Neither calculated nor measured, every value below is a machine-learned model's estimate of what the named method would find. Some random noise has been added.

The predicted relaxed separation energy per unit area for anti-CdI2-type Nb2C(01-12) coated with Au(001), with O at 5.2 atoms per nm² at the boundary (remark: this method has passed no lab check, and failed one on pairs that react), using ML-r2SCAN+rVV10, is about 1.5 J/m².
At the ML-r2SCAN level, the segregation energy (negative when the best interface site is more stable than a site inside the semiconductor) for a single S atom replacing Si in the interfacial region of CoSi2/Si(110) (remark: an idealized interface) is -1.7 eV.
For the neutral-pair binding energy for a defect pair in Hf0.5Zr0.5O2 in hafnia's polar orthorhombic form, with Hf and Zr in alternate (001) planes with an interstitial B atom next to Ca at a site normally held by Hf, the ML-HSE06 value is 6.1 eV.
With the ML-r2SCAN functional, the segregation energy per dopant atom for the Y3Si5 (AlB2 type with ordered vacancies)/Ge(110) heterointerface hosting S on the Ge sublattice (remark: an idealized interface) works out to about -2.5 eV.
Q: What is the ML-HSE06 incremental binding energy (separate cluster and interstitial minus the combined complex, all neutral) for the complex formed when a single Cl interstitial joins a single Al4V defect in Ge? A: 4.6 eV.
For the pair binding energy (neutral charge states, negative if unbound) for a complex of the Ag-on-Si substitution and an extra Cr atom between lattice sites at nearest-neighbour separation in silicon, the ML-HSE06 value is 1.7 eV.
The value we adopt for the ML-HSE06 defect-pair binding energy of SiGe (F-43m) containing S substituting for Si and F at a site normally held by Si as nearest neighbours (remark: all defects neutral) is 1.26 eV.
In this work, the stepwise interstitial binding energy for Ge (Fd-3m) containing a single Co interstitial attached to a single AsV defect (remark: all defects neutral) at the ML-HSE06 level is 3.68 eV.
We consider interstitial Cr added to the dopant-decorated vacancy Be2V in germanium, for which the ML-HSE06 trap binding energy (last interstitial only, all species neutral, positive if trapped) is about 2.3 eV.
With the ML-r2SCAN+rVV10 functional, the work of separation after relaxation for a layer of CuAu(101) on a substrate of tugarinovite-type WO2(100) with Si impurities at 9.4e14 cm⁻² sandwiched between them (remark: this method has passed no lab check, and failed one on pairs that react) works out to 1.8 J/m2.
As for the Co interstitial at the Os/Si(111) interface (remark: an idealized interface), the minimum segregation energy (interface minus semiconductor interior, at the most favourable site) with ML-r2SCAN comes out at about -2.6 eV.
With ML-HSE06, the binding energy (drop in energy from two distant neutral defects to one neutral pair) for a pair of adjacent defects in ZrSiO4 (I41/amd) comprising the Cd-on-Si substitution and one Se atom in place of a host O atom is 3.1 eV.
